Predictions of a model fitted to DFT for known or invented materials (not first-principles results).

calcium gallate (CaGa$_{2}$O$_{4}$) (P6$_{3}$22) by ML-r2SCAN+rVV10 -> estimated E$_{g}$ 3.41 eV
Y$_{3}$Lu$_{2}$Nb$_{2}$Fe$_{9}$O$_{26}$ (C2) by ML-r2SCAN+rVV10 -> estimated E$_{g}$ 1.36 eV